# ML estimates for real and hypothetical materials

Calculations on KV(HPO3)2 [Cmc21] with ML-r2SCAN meta-GGA yield a hole effective mass of 4.6 mₑ. With ML-r2SCAN+rVV10, we obtain for Ba2Li2Br3Cl3 [Cm] a hole effective mass of 2.43 mₑ. With ML-r2SCAN+U, we obtain for Sm2Dy2Mn3GeO13 [P21/c] a hole effective mass of 1.40 mₑ. Calculations on U(PO4)F [P2_1/c] with ML-r2SCAN meta-GGA yield a hole effective mass of 24.2 mₑ. With ML-r2SCAN+rVV10, we obtain for C10H10INO3 [P2_1] a hole effective mass of 7.6 mₑ. With ML-r2SCAN+U, we obtain for CdNiAl4O8 [R3m] a hole effective mass of 7.2 mₑ. With ML-r2SCAN meta-GGA, we obtain for potassium antimony hexafluoride [Fm-3m] a hole effective mass of 17.8 mₑ. Calculations on Lu2Mg5O8 [I4/mmm] with ML-r2SCAN meta-GGA yield a hole effective mass of 1.76 mₑ. Calculations on P2Te7 [P2_1/c] with ML-r2SCAN+rVV10 yield a hole effective mass of 0.82 mₑ. Calculations on Ca4YBiAu4Cl2O8 [P1] with ML-r2SCAN meta-GGA yield a hole effective mass of 1.92 mₑ. With ML-r2SCAN meta-GGA, we obtain for Li4YPu3SiAg2S11 [P-4] a hole effective mass of 11.3 mₑ. Calculations on BeSnF4 [P21/m] with ML-r2SCAN+rVV10 yield a hole effective mass of 2.47 mₑ.